Surrogate-model predictions

| Compound | Space group | Case | Theory | Remark | Result |
|---|---|---|---|---|---|
| β-Ga2O3 | - | nearest-neighbour pair of Ga at an interstitial site and interstitial Mn | estimated HSE06 | shallow levels aren't counted | thermodynamic charge transition level (+5/+4) from the valence band 1.9 eV |
| B4 ZnO | - | titanium on the zinc site beside barium substituting for zinc | ML-estimated HSE06 | - | energy lowering upon pairing, Ba_Zn(0) + Ti_Zn(+1) → Ba_Zn–Ti_Zn(+1) 0.08 eV |
| zinc-blende GaAs | F-43m | nearest-neighbor pair of a V_As vacancy and yttrium on the gallium site | ML-estimated HSE06 | shallow levels aren't counted | +1/-1 charge-state transition energy above the VBM 0.75 eV |
| polar orthorhombic HfO2 | - | tantalum atom occupying a hafnium site next to tungsten at a hafnium site | estimated HSE06 | - | binding energy associated with Ta_Hf(+1) + W_Hf(0) → Ta_Hf–W_Hf(+1) 0.16 eV |
| SiC | F-43m | vacancy-assisted Bi on C sites (with V_C) carrying total charge -2, 3C | surrogate r2SCAN | - | migration barrier 4.76 eV |
| rutile SnO2 | - | 1NN complex of Si at a site normally held by Sn with the Ta-on-Sn substitution | estimated HSE06 | - | pair binding energy (Si_Sn(+1) + Ta_Sn(+1) → Si_Sn–Ta_Sn(+2)) -0.07 eV |
| wurtzite BeO | P63mc | N_O substitutional defect next to one As atom in place of a host O atom | ML-estimated HSE06 | - | neutral complex dissociation energy 1.76 eV |
| θ-Al2O3 | - | complex of manganese replacing an aluminum atom and an extra, interstitial chromium atom | surrogate HSE06 | shallow levels aren't counted | 0/-1 level below the conduction band minimum 0.98 eV |
| ZrO2 | - | Zr-site Zn with an adjacent Zr vacancy in charge state -4, monoclinic | ML-estimated HSE06 | - | migration barrier 2.58 eV |
| cubic BN | - | interstitial Re atom with charge +3 | estimated r2SCAN | - | migration barrier 2.54 eV |
| anatase TiO2 | - | Cl_i-Cu_i complex | ML-predicted HSE06 | shallow levels aren't counted | CBM-referenced depth of ε(+2/+1) 1.02 eV |
| InGaZnO4 | P2/m | Be_Ga-Ca_In pair, an ordered alloy | ML-estimated HSE06 | shallow levels aren't counted | CBM-referenced depth of ε(+1/0) 2.63 eV |
| zinc-blende GaSb | - | Al occupying one Ga site and an extra Na atom between lattice sites on neighbouring sites | ML-HSE06 | - | binding energy (positive if they attract) (Fermi level at the conduction band's bottom) 0 eV |
| diamond | - | Te occupying one C site immediately neighbouring Si substituting for C | ML-predicted HSE06 | - | energy released by the reaction Si_C(0) + Te_C(0) → Si_C–Te_C(0) -0.88 eV |
| w-AlN | - | Si_N substitution paired with a Cl_i interstitial | ML-predicted HSE06 | - | binding energy (positive if they attract) (Si_N(-1) + Cl_i(-1) → Si_N–Cl_i(-2)) 0.11 eV |
| Hf0.5Zr0.5O2 in hafnia's polar orthorhombic form, with Hf and Zr in alternate (001) planes | - | In on the Hf sublattice adjacent to Mg substituting for Zr | ML-predicted HSE06 | shallow levels aren't counted | thermodynamic charge transition level (+1/0) from the valence band 0.7 eV |
| wurtzite GaN | - | substitutional Na on the Ga sublattice next to interstitial Be | ML-estimated HSE06 | shallow levels aren't counted | +1/0 thermodynamic level below the CBM 2.79 eV |
| zircon (ZrSiO4) | - | nearest-neighbor pair of interstitial Na and substitutional Ti on the Zr sublattice | surrogate HSE06 | - | binding energy evaluated at the valence band's top 0.1 eV |
| Sc2O3 | Ia-3 | F on interstitial sites carrying total charge +1, bixbyite | ML-predicted r2SCAN | - | long-range migration barrier 2.31 eV |
| hafnon, HfSiO4 | - | W at a site normally held by Si adjacent to one Co atom in an interstitial position | ML-estimated HSE06 | shallow levels aren't counted | ε(+3/+2) referenced to the valence band edge 2.9 eV |
| low quartz (SiO2) | - | N_O-C_i pair | surrogate HSE06 | - | binding energy (positive if they attract) (between neutral defects) 3.19 eV |
| fluorite CaF2 | - | Ge substituting for Ca paired with a Cr atom at an interstitial site | surrogate HSE06 | - | charge-neutral pair binding energy 1.68 eV |
| antiferrodistortive SrTiO3 | - | one Zn atom in place of a host Ti atom in the first coordination shell of a single Ca atom replacing Ti | ML-estimated HSE06 | - | binding energy (positive if they attract) (Ca_Ti(-2) + Zn_Ti(-2) → Ca_Ti–Zn_Ti(-4)) -0.26 eV |
| zinc-blende CdTe | - | Ti_i with charge 0 | ML-predicted r2SCAN | - | migration barrier 0.69 eV |